Machine-learning estimates for known or invented materials (not first-principles results)

| Formula | Functional | Remark | VBM of the first layer relative to the second layer [eV] |
|---|---|---|---|
| In0.8125Ga0.1875As0.875Sb0.125/In0.125Al0.875Sb interface, pseudomorphic on InAs(001) | ML-HSE06+SOC | this method failed a lab check | -0.18 |
| In0.5625Ga0.4375As/In0.625Ga0.375As0.1875P0.8125 interface, pseudomorphic on AlP0.3125Sb0.6875(001) | ML-HSE06+SOC | this method failed a lab check | 0.19 |
| ZnS/GaAs0.6875P0.3125 interface, pseudomorphic on ZnSe(001) | ML-HSE06+SOC | this method failed a lab check | -1.29 |
| GaSb/In0.125Al0.875Sb interface, pseudomorphic on InP(001) | ML-HSE06+SOC | this method failed a lab check | 0.36 |
| GaAs0.125Sb0.875/In0.5Al0.5As0.875Sb0.125 interface, pseudomorphic on In0.375Al0.625As(001) | ML-HSE06+SOC | this method failed a lab check | 0.86 |
| In0.1875Ga0.8125As/Al0.5Ga0.5As0.4375P0.5625 interface, pseudomorphic on GaAs(001) | ML-HSE06+SOC | this method failed a lab check | 0.54 |
| Hg0.5625Zn0.4375S0.5Se0.5/In0.5625Ga0.4375As0.0625P0.9375 interface, pseudomorphic on Hg0.5625Zn0.4375S0.5Se0.5(110) | ML-HSE06+SOC | this method failed a lab check | -0.30 |
| Hg0.3125Cd0.6875Se/InAs0.8125Sb0.1875 on AlAs0.25Sb0.75(001) | ML-HSE06+SOC | this method failed a lab check | -0.76 |